These calculated values have been blurred a little, so none is exact

{"formula": "HfO2", "sg": "Pca21", "case": "In on Hf's site", "xc": "approximate HSE06", "remark": "some electrons of In_Hf(-3) may be the host's own; the host may rearrange around In_Hf(-3)", "transition level (-/3-) above E_v [eV]": 6.26}